Surrogate-model predictions for materials that may not exist (not simulated directly):

With ML-r²SCAN, we obtain for a-SiO₂/a-HfO₂ (oxide layer: 75% Ga + 25% Ra) (remark: a learned potential made the glass; this method failed a lab check; the HfO2 is largely crystalline) a change in threshold voltage of -0.373 V.

With ML-r²SCAN, we obtain for amorphous SiO2/HfO2 with an oxide layer of 75% Ta and 25% Be (remark: a learned potential made the glass; this method failed a lab check; the HfO2 is largely crystalline) a change in threshold voltage of -0.067 V.

With ML-r²SCAN, we obtain for a-SiO₂/a-HfO₂ (oxide layer: 75% Pr + 25% Tl) (remark: a learned potential made the glass; this method failed a lab check; the HfO2 is largely crystalline) a change in threshold voltage of -0.759 V.

With ML-r²SCAN, we obtain for a-SiO₂/a-HfO₂ (oxide layer: 75% Yb + 25% Pb) (remark: a learned potential made the glass; this method failed a lab check; the HfO2 is largely crystalline) a change in threshold voltage of -0.446 V.

With ML-r²SCAN, we obtain for a-SiO₂/a-HfO₂ (oxide layer: 75% Yb + 25% Ta) (remark: a learned potential made the glass; this method failed a lab check; the HfO2 is largely crystalline) a change in threshold voltage of -0.171 V.

Calculations on YO_x-inserted amorphous SiO₂/HfO₂ at a cation dose of 10.9×10¹⁴ cm⁻² with ML-r²SCAN (remark: a learned potential made the glass; this method failed a lab check; the HfO2 is largely crystalline) yield a change in threshold voltage of -0.389 V.

With ML-r²SCAN, we obtain for a-SiO₂/a-HfO₂ (oxide layer: 75% Rb + 25% Nb) (remark: a learned potential made the glass; this method failed a lab check; the HfO2 is largely crystalline) a change in threshold voltage of -1.645 V.

With ML-r²SCAN, we obtain for a-SiO₂/a-HfO₂ (oxide layer: 75% Bi + 25% Dy) (remark: a learned potential made the glass; this method failed a lab check; the HfO2 is largely crystalline) a change in threshold voltage of -0.648 V.